Estimates for ideal, clean interfaces

When a Rh(100)/Ta2O5(110) stack is calculated with ML-predicted r2SCAN+rVV10 (remark: this method failed a lab check: work of separation), the work of separation is 1.44 J/m².
We ran ML-predicted r2SCAN+rVV10 on Al(001) on Mo-ended Mo3Si(001) (A15 structure) (remark: this method has passed no lab check, and failed one on pairs that react) and found that its work of separation is 3.81 J/m².
We ran ML-predicted r2SCAN+rVV10 on a NbIr(110)/Sb2Se3(101) stack (remark: this method failed a lab check: work of separation) and found that its work of separation is 2.28 J/m².
When a Pt(110)/Pd2B(110) stack is calculated with ML-predicted r2SCAN+rVV10, the work of separation is 3.36 J/m².
When a ZrC(100)/SrMg(100) stack is calculated with ML-predicted r2SCAN+rVV10, the work of separation is 1.59 J/m².
We ran ML-predicted r2SCAN+rVV10 on a SrF2(110)/InN(11-20) stack and found that its work of separation is 0.66 J/m².
We ran ML-predicted r2SCAN+rVV10 on Cmmm Ta5B6(010) on P4/mmm CoPt(001) and found that its work of separation is 5.84 J/m².
We ran ML-predicted r2SCAN+rVV10 on a Sr(0001)/PtSn(10-10) stack and found that its work of separation is 1.93 J/m².
We ran ML-predicted r2SCAN+rVV10 on an AuZn(111)/LaMg(110) stack and found that its work of separation is 2.65 J/m².
We ran ML-predicted r2SCAN+rVV10 on P63/mmc MnAs(10-10) on Pnnm PtGe2(110) and found that its work of separation is 1.3 J/m².
When a CaO2(001)/Cs2P3(001) stack is calculated with ML-predicted r2SCAN+rVV10, the work of separation is 0.34 J/m².
When a Re(0001)/ZnCN2(110) stack is calculated with ML-predicted r2SCAN+rVV10 (remark: this method failed a lab check: work of separation), the work of separation is 1.25 J/m².
When R-3m MoB2(10-14) on Fm-3m Na2Te(111) is calculated with ML-predicted r2SCAN+rVV10 (remark: this method failed a lab check: work of separation), the work of separation is 0.73 J/m².
We ran ML-predicted r2SCAN+rVV10 on P4/mmm BaNb4O6(001) on P63/mmc Cd(10-11) and found that its work of separation is 0.92 J/m².
When a Hf(0001)/RbSmO2(10-14) stack is calculated with ML-predicted r2SCAN+rVV10 (remark: this method failed a lab check: work of separation), the work of separation is 1.57 J/m².
We ran ML-predicted r2SCAN+rVV10 on R-3 Mo3Te4(10-11) on Fm-3m Pb(111) and found that its work of separation is 0.76 J/m².
We ran ML-predicted r2SCAN+rVV10 on a ZrRu(111)/NbPd3(101) stack and found that its work of separation is 5.08 J/m².
We ran ML-predicted r2SCAN+rVV10 on a PbTe(100)/Ag2SiO3(001) stack and found that its work of separation is 1.11 J/m².
We ran ML-predicted r2SCAN+rVV10 on a TaAs(103)/Ca2Sn(001) stack (remark: this method failed a lab check: work of separation) and found that its work of separation is 1.63 J/m².
When a Ti8C5(01-12)/Na(110) stack is calculated with ML-predicted r2SCAN+rVV10, the work of separation is 0.92 J/m².
When a Pb(100)/Sm2O2S(0001) stack is calculated with ML-predicted r2SCAN+rVV10 (remark: this method failed a lab check: work of separation), the work of separation is 0.47 J/m².
We ran ML-predicted r2SCAN+rVV10 on a Pd4S(100)/CaTiO3(010) stack (remark: this method failed a lab check: work of separation) and found that its work of separation is 1.45 J/m².
We ran ML-predicted r2SCAN+rVV10 on a Ti5Si3(0001)/Fe4N(100) stack and found that its work of separation is 4.4 J/m².
When a TaS2(0001)/ThRh3(111) stack is calculated with ML-predicted r2SCAN+rVV10, the work of separation is 2.37 J/m².
When an In(110)/SrCaSn(100) stack is calculated with ML-predicted r2SCAN+rVV10 (remark: this method failed a lab check: work of separation), the work of separation is 1.34 J/m².
When a Cr(111)/Nb3Au(111) stack is calculated with ML-predicted r2SCAN+rVV10, the work of separation is 4.26 J/m².
We ran ML-predicted r2SCAN+rVV10 on Pm-3m LuPd(100) on P-3m1 MgBr2(0001) (remark: this method failed a lab check: work of separation) and found that its work of separation is 0.32 J/m².
When a film of Rh(111) on orthorhombic perovskite-type LaGaO3(100) is calculated with ML-predicted r2SCAN+rVV10 (remark: this method failed a lab check: a work of adhesion's change between two substrates), the work of separation is 1.61 J/m².
We ran ML-predicted r2SCAN+rVV10 on Fm-3m PbS(110) on P4/nmm BaHCl(001) and found that its work of separation is 0.28 J/m².
When a TbTe(100)/AgInSe2(110) stack is calculated with ML-predicted r2SCAN+rVV10 (remark: this method failed a lab check: work of separation), the work of separation is 0.8 J/m².
We ran ML-predicted r2SCAN+rVV10 on a PrMg(111)/Ti8C5(0001) stack and found that its work of separation is 2.8 J/m².
We ran ML-predicted r2SCAN+rVV10 on Pt(111) on W5Si3(101) (W5Si3 structure) (remark: this method has passed no lab check, and failed one on pairs that react) and found that its work of separation is 4.77 J/m².